Machine-learning estimates for known or invented materials (not simulated directly)

## Te-Se glass (32 at.% Se, balance Te)
an ML model of a learned potential results
dens.: 5.4 g/cm3

## amorphous Si20Ga19Se46Te15
an ML model of a learned potential results
dens.: 4.0 g/cm3

## amorphous As90Y10 oxide
an ML model of a learned potential results
dens.: 3.7 g/cm3

## Al-Si-Sr-O glass (cation ratio Al:Si:Sr = 51:27:22)
an ML model of a learned potential results
dens.: 3.1 g/cm3

## Sr$_{19.2}$Si$_{16.5}$Al$_{8.9}$O$_{34.9}$N$_{20.5}$ glass
an ML model of a learned potential results
dens.: 3.7 g/cm3

## amorphous Si77V23 oxide
an ML model of a learned potential results
dens.: 2.4 g/cm3

## Si-Al-Ti-O glass (cation ratio Si:Al:Ti = 67:28:5)
an ML model of a learned potential results
dens.: 2.3 g/cm3

## Al$_{26.7}$Si$_{15}$O$_{35}$N$_{23.3}$ glass
an ML model of a learned potential results
dens.: 2.9 g/cm3

## Si-Ta-O glass (cation ratio Si:Ta = 69:31)
an ML model of a learned potential results
dens.: 3.7 g/cm3

## S-Sb-Ge glass (31 at.% Sb and 23 at.% Ge, balance S)
an ML model of a learned potential results
dens.: 4.1 g/cm3

## amorphous As25Ge10S59Se6
an ML model of a learned potential results
dens.: 2.9 g/cm3

## Si$_{17.6}$Al$_{16.2}$Ti$_{2.9}$O$_{58.8}$N$_{4.4}$ glass
an ML model of a learned potential results
dens.: 2.6 g/cm3

## Si-La-Mg-O glass (cation ratio Si:La:Mg = 91:6:3)
an ML model of a learned potential results
dens.: 2.4 g/cm3

## Te-As-S-Ge-Se glass (25 at.% As, 12 at.% S, 11 at.% Ge and 9 at.% Se, balance Te)
an ML model of a learned potential results
dens.: 4.8 g/cm3

## Si-Ta-Mg-O glass (cation ratio Si:Ta:Mg = 59:31:10)
an ML model of a learned potential results
dens.: 3.9 g/cm3

## amorphous Ge22Si6Se22Te50
an ML model of a learned potential results
dens.: 4.8 g/cm3